Estimates, from a fitted model

# ML-estimated highest zone-center phonon frequency [wavenumbers]; ML-estimated Debye temperature [K]; ML-estimated thermal conductivity [W/(m K)]; ML-estimated Young's modulus [GPa]
Rh₄O: 410, 353, 23.3, 222
VMnS₃: 390, 327, 2.48, 87
Au₁₁Sb₃: 140, 138, 27.0, 57
Na2Si4O9: 1100, 692, 4.37, 155
Cd₀.₁Zn₀.₉Se: 230, 262, 5.2, 71
As₂HoNaO₇: 980, 383, 2.58, 97
PtCs₂O₂: 540, 186, 1.57, 54
SbH₅C₂O₂F₆: 2700, 204, 1.03, 13.1